# Machine-learning estimates (not simulated directly)

crystal; symmetry; case; method; defect formation energy [eV]
Y2SnN; P63/mmc; neutral Y vacancy, Y-rich; ML-r2SCAN meta-GGA; 3.46
molybdenum selenide (Mo15Se19); #167; neutral selenium vacancy, Se-rich chemical potentials; ML-r2SCAN meta-GGA; 2.44
NbRuCo intermetallic; #51; neutral niobium vacancy, Nb-rich chemical potentials; ML-r2SCAN meta-GGA; 3.00
scandium uranium carbide (Sc2U2C3); #12; neutral carbon vacancy, C-rich chemical potentials; ML-r2SCAN meta-GGA; 1.91
calcium nickel selenide (CaNi3Se4); #14; neutral nickel vacancy, Ni-rich chemical potentials; ML-r2SCAN meta-GGA; 0.70
Lu6V9Ga9Pt4; Amm2; neutral Pt vacancy, Pt-rich; ML-r2SCAN meta-GGA; 3.07
ruthenium antimonide (RuSb2); #58; neutral ruthenium vacancy, Ru-rich chemical potentials; ML-r2SCANh; 2.34
barium lanthanum tin selenide (Ba2LaSnSe5); #36; neutral selenium vacancy, Se-rich chemical potentials; ML-r2SCAN+rVV10; 1.56
Ta24Ga5Cu6Pd3 intermetallic; #160; neutral copper vacancy, Cu-rich chemical potentials; ML-r2SCAN meta-GGA; 1.88
silver protactinium oxide (Ag3PaO4); #12; neutral oxygen vacancy, O-rich chemical potentials; ML-r2SCAN meta-GGA; 2.97
Sr(OH)2; P-3m1; neutral O vacancy, O-rich; ML-r2SCAN+rVV10; 4.02
ErTaO4; C2/c; neutral Er vacancy, Er-rich; ML-r2SCAN+rVV10; 15.29
nickel scandium sulfide (NiSc2S4); #74; neutral nickel vacancy, Ni-rich chemical potentials; ML-r2SCAN meta-GGA; 1.84
YNi2B2N; I4/mmm; neutral Ni vacancy, Ni-rich; ML-r2SCAN meta-GGA; 1.54
Th2PdAg3 intermetallic; #69; neutral silver vacancy, Ag-rich chemical potentials; ML-r2SCAN meta-GGA; 1.12
MnV3Se6; R3; neutral Mn vacancy, Mn-rich; ML-r2SCAN meta-GGA; 2.15